ML estimates.

Compound, Space group, System, Functional, Remark, Result
Ba3GdInS6, R-3c, -, ML-hybrid DFT (HSE06), -, predicted band gap Eg 3.3 eV
GaP/Al0.875Ga0.125P on AlP0.75Sb0.25(001), -, -, ML-HSE06 + SOC, this method failed a lab check, conduction band offset (Al0.875Ga0.125P relative to GaP) -0.3 eV
Al2CuAgOs2Pt2, No. 29, "Vac(Pt)^0 center, under platinum-rich conditions", ML-DFT (r2SCAN), -, formation enthalpy 2.1 eV
amorphous Si0.9Hf0.1O2 on SiGe, -, -, ML-r²SCAN with hybrid band edges, a learned potential made the glass; this method failed a lab check, electron injection barrier 3.5 eV
Na3B6O10Cl, No. 19, -, ML-DFT (r2SCAN), -, predicted band gap Eg 6.0 eV
cesium hexafluorotitanate(IV), No. 164, -, ML-r²SCAN0, -, static dielectric constant ε0 7
C12H11Br2CuN3, No. 4, "(0 1 0) surface plane, from the bulk band edges", ML-r²SCAN+rVV10, -, ionization energy 5.8 eV
TiSn7O16, No. 71, Cr(Sn) center, "an ML model of the study of a defect (r²SCAN, against HSE06's band edges)", further charges may be stable, defect formation energy at mid-gap under the most favorable growth conditions 0.6 eV
FeHf2O2(PO4)2, P21/c, -, ML-r²SCAN+U, -, me* 10 m0
LaCuGa11, No. 12, -, ML-DFT (r2SCAN), -, shear modulus of elasticity 18 GPa
orthorhombic Ag3AsS4(010)/trigonal Si3N4(10-10) stack, -, -, ML-r²SCAN+rVV10 with HSE06 band edges, -, valence band offset (Ag3AsS4 relative to Si3N4) 0.8 eV
C18H14MnN8O4, P-1, -, ML-r²SCAN+rVV10, -, hole effective mass 19 m0
SiGe (Ge content 84.375%)/Si heterostructure grown on Ge(001), -, -, ML-HSE06 + SOC, this method failed a lab check, conduction band offset (Si relative to Si0.15625Ge0.84375) -0.8 eV
amorphous silicon lanthanum aluminum oxide (Si0.51La0.41Al0.08O1.755), -, -, ML-hybrid DFT (HSE06), a learned potential made the glass, predicted Eg (with band tails) 5.8 eV
monolayer α-In2Se3 (octahedral In down)/MoSi2(110), -, -, ML-r²SCAN+rVV10 with HSE06 band edges, this method failed a lab check, n-type barrier height -0.5 eV
orthorhombic HfGeTe4(010)/cubic MgAl2O4(110) stack, -, -, ML-r²SCAN+rVV10 with HSE06 band edges, -, valence band offset (HfGeTe4 relative to MgAl2O4) 3.4 eV
TiNiC, No. 14, -, ML-DFT-PBEsol, -, bulk resistivity at room temperature 46 uOhm cm
PbSn0.75Ti0.25O3/CaSnO3 on AgNbO3(001), -, -, an ML model of a dielectric-dependent hybrid + SOC, this method failed a lab check, conduction band offset (CaSnO3 relative to PbSn0.75Ti0.25O3) 0.3 eV
"amorphous PTeON (20.3 at.% P, 15.3 at.% Te, 30.9 at.% O and 33.5 at.% N)", -, -, ML-r²SCAN+rVV10, a learned potential made the glass, Young modulus 62 GPa
CrRu2O6, No. 136, -, ML-DFT (r2SCAN), -, shear modulus of elasticity 106 GPa
Al2O3 covered by crystalline HfTi, -, -, ML-DFT (r2SCAN), a learned potential made the glass; this method failed a lab check, metal gate effective work function 3.6 eV
RbNd2CuS4, No. 63, -, ML-hybrid DFT (HSE06), -, electronic part of the relative permittivity (εel) 5.4
monolayer MoS2/Pt3Sn(111), -, -, ML-r²SCAN+rVV10 with HSE06 band edges, this method failed a lab check, n-type barrier height 0.7 eV
Mn2TiO6, No. 136, -, ML-DFT (r2SCAN), -, predicted band gap Eg 0.9 eV